{"formula": "SiO2 (100) (I-42d)/BaTiO3 (110) (P4mm) stack", "xc": "ML-r²SCAN+rVV10 with HSE06 band edges", "valence band offset of the film with respect to the substrate [eV]": -1.8}
{"formula": "AuIn8", "sg": "No. 139", "xc": "ML-r2SCAN", "estimated energy gap [eV]": 0.0}
{"formula": "C20H34N6NiO4", "sg": "No. 2", "xc": "ML-r²SCAN+rVV10", "electron band mass [mₑ]": 18}
{"formula": "SnSe monolayer contacted by CuZn (110)", "xc": "ML-r²SCAN+rVV10 with HSE06 band edges", "remark": "this method failed a lab check", "φBn [eV]": 0.8}
{"formula": "Ga0.57C0.13N0.3 glass (2.552 g/cm3)", "xc": "ML-r2SCAN", "remark": "a learned potential made the glass", "dielectric constant κ (static)": 14}
{"formula": "interface between Pd (111) and rock salt-structured TaC (001)", "xc": "ML-r²SCAN+rVV10", "remark": "this method failed a lab check", "W_sep [J m⁻²]": 3.3}
{"formula": "Y2AuIn", "sg": "No. 225", "xc": "ML-r²SCAN+rVV10", "ΔEf [eV atom⁻¹]": -0.7}
{"formula": "Na(110) on TeO2(100) (paratellurite structure)", "xc": "ML-r²SCAN+rVV10", "remark": "this method failed a lab check", "W_sep [J m⁻²]": 1.9}
{"formula": "PbI2 monolayer contacted by Bi (01-12)", "xc": "ML-r²SCAN+rVV10", "unrelaxed separation energy per unit area [J m⁻²]": 0.2}
{"formula": "Ca2Ge3Ni", "sg": "R-3m", "xc": "ML-r2SCAN", "bulk modulus K [GPa]": 70}
{"formula": "Rb2Co2SnCl8", "sg": "No. 12", "xc": "ML-r²SCAN and r²SCAN+rVV10", "static dielectric constant ε0": 8}
{"formula": "amorphous B72Ba19Zr9 oxide", "xc": "ML-r2SCAN", "remark": "a learned potential made the glass", "dielectric constant κ (static)": 8}
{"formula": "AgCuInGaTe4", "sg": "No. 82", "case": "Sn_In center, in the growth that favours it most", "xc": "ML-r²SCAN+rVV10 with HSE06 band edges", "remark": "further charges may be stable", "defect formation energy with EF halfway between the VBM and CBM [eV]": 0.6}
{"formula": "hafnium aluminum oxynitride glass (Al/(Hf+Al) = 0.42, N/(N+O) = 0.12)", "xc": "ML-r²SCAN with HSE06's shift", "remark": "a learned potential made the glass; this method failed a lab check", "estimated Tauc gap [eV]": 4.5}
{"formula": "As-doped Pt at 600 K", "xc": "ML-r2SCAN", "GB segregation free energy [eV]": -0.7}
{"formula": "CoFeO2", "sg": "No. 39", "xc": "ML-r²SCAN+rVV10", "remark": "without LO-TO splitting", "highest Γ-point phonon frequency [cm⁻¹]": 604}
{"formula": "La0.46Ti0.23Lu0.22Zr0.09O1.66 glass", "xc": "ML-r²SCAN+rVV10", "remark": "a learned potential made the glass", "modulus of elasticity in tension [GPa]": 97}
{"formula": "PbSi2O6", "sg": "No. 145", "xc": "ML-r2SCAN", "shear modulus μ [GPa]": 32}
{"formula": "In0.6875Al0.3125As0.625P0.375/Ge0.875Sn0.125 on InP(110)", "xc": "ML-HSE06+SOC", "remark": "this method failed a lab check", "conduction band offset of the second layer with respect to the first layer [eV]": -0.4}
{"formula": "PbTiO3/LaSc0.75In0.25O3 on SrZrO3(001)", "xc": "an ML model of a dielectric-dependent hybrid+SOC", "remark": "this method failed a lab check", "conduction band offset of the second layer with respect to the first layer [eV]": 3.0}
{"formula": "MnPd10Pt5Se16", "sg": "R-3c", "xc": "ML-r²SCAN+rVV10", "κL (avg., isotopically pure, 300 K, r2SCAN-BTE) [W m-1 K-1]": 3}
{"formula": "La2Se3", "sg": "No. 12", "case": "Zr_La center", "xc": "ML-DD-RSH-CAM", "remark": "further charges may be stable", "(+/0) donor level above the valence band [eV]": 2.1}
{"formula": "(001)-oriented Y3CuGa2 surface", "sg": "No. 62", "xc": "ML-r2SCAN", "surface energy per unit area [J m⁻²]": 1.2}
{"formula": "amorphous Lu2O3 on InGaP2", "xc": "ML-r²SCAN with hybrid band edges", "remark": "a learned potential made the glass; this method failed a lab check", "conduction band offset of the insulator with respect to the semiconductor [eV]": 1.7}
{"formula": "PbCaO2", "sg": "P-1", "xc": "ML-r2SCAN", "κL (avg., isotopically pure, 300 K, r2SCAN-BTE) [W m-1 K-1]": 2.9}
{"formula": "amorphous Ta32Hf51N17 at 2.965 g/cm³", "xc": "ML-r2SCAN", "remark": "a learned potential made the glass", "dielectric constant κ (static)": 17}
{"formula": "amorphous As46Y41Sc7Al6 oxide", "xc": "an ML model of a learned potential", "specific mass [g cm⁻³]": 4.4}
{"formula": "Ba7Lu4Bi2P4O26", "sg": "No. 2", "xc": "ML-r2SCAN", "static dielectric constant ε0": 21}
{"formula": "HfS2 monolayer contacted by RhTe2", "xc": "ML-r²SCAN+rVV10", "unrelaxed separation energy per unit area [J m⁻²]": 0.3}
{"formula": "Y6Ga3Fe5Ge12", "sg": "No. 136", "xc": "ML-HSE06", "estimated energy gap [eV]": 0.0}
{"formula": "TiAl3 (112) (I4/mmm)/GaN (110) (F-43m) Schottky contact", "xc": "ML-r²SCAN+rVV10 with HSE06 band edges", "remark": "this method failed a lab check", "φBn [eV]": 0.7}
{"formula": "Ruddlesden-Popper Ba3Zr2S7", "sg": "No. 139", "xc": "ML-r²SCAN+rVV10", "bulk modulus K [GPa]": 67}